# Values estimated by a neural network

## BeTe(110) [F-43m]/Si2CN4(100) [Aea2]
ML-r2SCAN+rVV10 with HSE06 band edges results
valence offset (film less substrate): 2.02 eV

## P21/c As2Se3(010) on Cccm SrGa2Te4(010)
ML-r2SCAN+rVV10 with HSE06 band edges results
valence offset (film less substrate): -1.13 eV

## P-4m2 AlInAs2(100) [zincblende (110)] on Fd-3m Si(110)
ML-r2SCAN+rVV10 with HSE06 band edges results
valence offset (film less substrate): -0.25 eV

## TlErS2(0001) [R-3m]/Sn2S3(001) [Pnma]
ML-r2SCAN+rVV10 with HSE06 band edges results
remark: 4f levels left out
valence offset (film less substrate): 1.09 eV

## Gd2O3(110) [Ia-3]/AlInP2(100) [P-4m2] [zincblende (110)], fit 3
ML-r2SCAN+rVV10 with HSE06 band edges results
remark: 4f levels left out
valence offset (film less substrate): -2.40 eV

## AlInN2(010) [Pmc21] [wurtzite (10-10)]/CaCl2(110) [Pnnm]
ML-r2SCAN+rVV10 with HSE06 band edges results
valence offset (film less substrate): 1.92 eV

## Zn2V2O7(021) [C2/m]/SrCaSi(001) [Pnma]
ML-r2SCAN+rVV10 with HSE06 band edges results
valence offset (film less substrate): -3.01 eV

## P-3m1 Ag2BaS2(10-11) on P21/m V2O5(001)
ML-r2SCAN+rVV10 with HSE06 band edges results
valence offset (film less substrate): 2.17 eV

## R-3m NaScO2(10-14) on P3121 B2O3(01-11)
ML-r2SCAN+rVV10 with HSE06 band edges results
valence offset (film less substrate): 1.79 eV

## RbYS2(10-11) [R-3m]/SrF2(110) [Fm-3m]
ML-r2SCAN+rVV10 with HSE06 band edges results
valence offset (film less substrate): 3.83 eV

## AlP(111)B [F-43m]/GaS(0001) [P63/mmc]
ML-r2SCAN+rVV10 with HSE06 band edges results
valence offset (film less substrate): 1.10 eV

## ScAl3N4(010) [Cm] [wurtzite (11-20)]/InGaSb2(100) [P-4m2] [zincblende (110)]
ML-r2SCAN+rVV10 with HSE06 band edges results
valence offset (film less substrate): -2.42 eV

## Sr2B2O5(001) [P21/c]/Ca4P2O(001) [I4/mmm], fit 2
ML-r2SCAN+rVV10 with HSE06 band edges results
valence offset (film less substrate): -3.65 eV

## P-3m1 La2O3(0001) on Fm-3m GeTe(100)
ML-r2SCAN+rVV10 with HSE06 band edges results
valence offset (film less substrate): -3.07 eV

## F-43m BeS(110) on F-43m DyNiSb(100)
ML-r2SCAN+rVV10 with HSE06 band edges results
remark: 4f levels left out
valence offset (film less substrate): -2.61 eV

## SiO2(01-11) [P3221]/BaSnO3(100) [Pm-3m]
ML-r2SCAN+rVV10 with HSE06 band edges results
valence offset (film less substrate): -1.32 eV